Neural-network predictions for possibly hypothetical materials (not simulated directly).

When ZrCrRhGa (F4̄3m) is calculated with ML-r2SCAN, the interband ε2 at 2 eV is 20.
We ran ML-r2SCAN on Ca2TiC2 (C2/c) and found that its interband ε2 at 2 eV is 9.
When HfCuGa5 (P4/mmm) is calculated with ML-r2SCAN, the interband ε2 at 2 eV is 25.
When ZrO (Pnma) is calculated with ML-r2SCAN, the interband ε2 at 2 eV is 15.
When Sc₂SiP (Cmcm) is calculated with ML-r2SCAN, the interband ε2 at 2 eV is 14.
We ran ML-r2SCAN on Ta₂Mn₃Cu₁₂Pt₁₄Rh (Pbam) and found that its interband ε2 at 2 eV is 26.
We ran ML-r2SCAN on SrCaRh₂In (I4̄m2) and found that its interband ε2 at 2 eV is 16.
We ran ML-r2SCAN on Ti₁₀Mn₂Zn₁₂Ge₃Sb₁₈ (P4/mmm) and found that its interband ε2 at 2 eV is 22.
When Ta₁₄MoSn (P4/mmm) is calculated with ML-r2SCAN, the interband ε2 at 2 eV is 16.
We ran ML-r2SCAN on SnPt₄ (I4/m) and found that its interband ε2 at 2 eV is 23.
We ran ML-r2SCAN on Ba₄ScSnAu₃ (P2₁/m) and found that its interband ε2 at 2 eV is 13.
When SrFePdGa₂ (P4/nmm) is calculated with ML-r2SCAN, the interband ε2 at 2 eV is 15.
We ran ML-r2SCAN on ZnSnGe (F-43m) and found that its interband ε2 at 2 eV is 19.
We ran ML-r2SCAN+rVV10 on Ag₂Be₂SnS₅ (P3̄m1) and found that its interband ε2 at 2 eV is 2.4.
We ran ML-r2SCAN on Ca2InHgP2 (Pmma) and found that its interband ε2 at 2 eV is 9.
We ran ML-r2SCAN on SrAuSn₅ (P6₃/mmc) and found that its interband ε2 at 2 eV is 25.
We ran ML-r2SCAN on Zn₄GeAl₄ (I4/mmm) and found that its interband ε2 at 2 eV is 31.
We ran ML-r2SCAN on Zr3WTe2 (Cmcm) and found that its interband ε2 at 2 eV is 18.
We ran ML-r2SCAN on Pd3Pt2Ag (P4/mmm) and found that its interband ε2 at 2 eV is 18.
When RuSi (Pm3̄m) is calculated with ML-r2SCAN, the interband ε2 at 2 eV is 9.
When YHf₁₄Mn₄CuAg₄Pd (P4mm) is calculated with ML-r2SCAN, the interband ε2 at 2 eV is 21.
When Sc5S7 (C2/m) is calculated with ML-r2SCAN, the interband ε2 at 2 eV is 1.1.
When ScNiPt (P6̄2m) is calculated with ML-r2SCAN, the interband ε2 at 2 eV is 24.
When Hf₃Sc₉In₂Ir₄ (P2/c) is calculated with ML-r2SCAN, the interband ε2 at 2 eV is 18.